compound & functional & unrelaxed separation energy per unit area [J m-2] \\
\hline
Cu(110)–single-layer PdS$_{2}$ interface & ML-r2SCAN+rVV10 & 1.32 \\